compound	symmetry	case	theory	remark	result
NaPtRhO4	Imma	at T = 300 K	ML-r2SCAN meta-GGA	-	heat capacity weighted anharmonic linewidth percent of frequency 0.54
AuSe(SeH)	P-1	-	ML-r2SCAN meta-GGA	-	cohesive energy 2.74 eV/atom
RaCa2P2	P-3m1	-	ML-r2SCAN+rVV10	-	hole mass (in the ab plane) 3.2 m_e
FeP2	C2/c	at 300 K	ML-r2SCAN meta-GGA	-	median free path (heat carriers) 82 nm
TeSn2P	R-3m	-	ML-r2SCAN meta-GGA	-	longitudinal sound speed 3.98 km/s
Cu2HfTe3	C2/m	substitutional scandium on the hafnium site, in the growth environment that most promotes this defect	ML-r2SCAN with HSE06 band edges	further charges may be stable	formation energy with Fermi level at valence band top (charge +1) 1.13 eV
La3CoZn3	C2/m	-	ML-r2SCAN meta-GGA	-	states at the Fermi level 0.78 per eV per atom
IrMnTe4	C2/m	-	ML-r2SCAN+rVV10	-	elastic constant (C13) 30 GPa
junction between In0.3125Ga0.6875As0.6875P0.3125 and InAs, (110) orientation, at the in-plane lattice constant of Ge	-	-	ML-HSE06 + spin-orbit coupling	-	estimated first layer's gap 1.24 eV
NbCoNi2	I4/mmm	-	ML-r2SCAN meta-GGA	-	Young's modulus 243 GPa
RbThF5	C2/c	-	ML-r2SCAN meta-GGA	-	volume 18.1 Å³/atom
TlGdP2Se6	P21	-	ML-r2SCAN+rVV10	-	estimated least direct gap 1.69 eV
CaAgIn3	Cmcm	-	ML-r2SCAN meta-GGA	-	wavelength (dip in reflectance) 518 nm
Cs2Ag3GaO4	Ibam	-	ML-r2SCAN shifted to the HSE06 gap	-	onset of direct absorption at 1 per μm 3.42 eV
Sc(0001) on ThO2(110) (fluorite structure)	-	-	ML-r2SCAN+rVV10	this method failed a lab check	contact angle 79 degrees
Hf3AuRu2	P4/mmm	-	ML-r2SCAN meta-GGA	-	Young's modulus 195 GPa
Fe (110) on top of Sr-terminated SrZrO3 (101) (orthorhombic perovskite type)	-	-	ML-r2SCAN+rVV10	this method failed a lab check	work of adhesion (at most twice the metal's surface energy) 1.32 J/m²
Sr2Ag6SnHgS8	I-42m	-	ML-r2SCAN meta-GGA	-	largest longitudinal g 101 mV m/N
Hf5CuAs4	P4/mmm	-	ML-r2SCAN meta-GGA	-	interband ε2 (1.5 eV) 19.9
Pm-3m MgPd(110) on Fm-3m Cu(100), fit 4	-	-	ML-r2SCAN+rVV10	-	shortest distance across 2.48 Å
KY10NbAg2Se19	Pmc21	at 300 K	ML-r2SCAN+rVV10	-	tunnelling percent of conductivity 34.2
Rb4TiTe4	P42/nmc	-	ML-r2SCAN+rVV10 shifted to the HSE06 gap	-	Abbe number 5.50
HfSc2Au	P4/mmm	-	ML-r2SCAN meta-GGA	-	Debye temperature 264 K
Sr2CdMg4Ti3	P-4m2	-	ML-r2SCAN meta-GGA	-	daylight through a 10 nm film 29.8 %